Values estimated by a neural network for known or invented materials (not simulated directly):

We ran ML-r2SCAN+rVV10 with HSE06 band edges on MnF2 (110) (P42/mnm) on a ZnS (100) (F-43m) substrate, lattice match 2 and found that its VBO (MnF2 relative to ZnS) is -0.6 eV.

When N1 Pd2 Sr6 (P21/c, #14) is calculated with ML-r²SCAN, the enthalpy of formation is -0.5 eV per atom.

When Zn (0001) bonded to HfO2 (001) (tetragonal zirconia structure) is calculated with ML-r2SCAN+rVV10 (remark: this method failed a lab check), the separation work is 0.5 J/m^2.

We ran ML-r2SCAN+rVV10 on an ordered Zn0.5Cd0.5S(001) slab (I-42d, #122) and found that its surface energy σ is 0.8 J/m^2.

We ran ML-r²SCAN on Au1 Cd1 Hf1 Mg1 (F-43m, #216) and found that its shear modulus is 35 GPa.

We ran ML-r²SCAN on amorphous SiO2/HfO2 with an oxide layer of 50% La and 50% Nb (remark: a learned potential made the glass; this method failed a lab check; the HfO2 is largely crystalline) and found that its change in threshold voltage is -0.37 V.

When the BaHf0.25Ti0.75O3/SrHf0.25Ti0.75O3 heterojunction grown on Na0.5Ag0.5NbO3(001) is calculated with an ML model of a dielectric-dependent hybrid + spin-orbit coupling (remark: this method failed a lab check), the CBO (SrHf0.25Ti0.75O3 relative to BaHf0.25Ti0.75O3) is 0.2 eV.

When the (110) surface of SrMnN2 (Cmce) is calculated with ML-r²SCAN, the surface energy σ is 0.9 J/m^2.

We ran ML-r²SCAN on Ru as a dilute alloying solute in indium (In) (I4/mmm, #139) and found that its enthalpy of dissolution of the solute from its elemental form is 1.3 eV.

We ran ML-r2SCAN+rVV10 on the NbFeTe4 bilayer (remark: this method failed a lab check) and found that its work of adhesion (Wad) is 0.36 J/m^2.

When O8 Sn1 V3 (Cc, #9) is calculated with ML-r2SCAN+U, the incompressibility is 187 GPa.

When Pb (111) bonded to LaOCl (001) (matlockite type) is calculated with ML-r2SCAN+rVV10 with HSE06 band edges, the n-type SBH is 1.5 eV.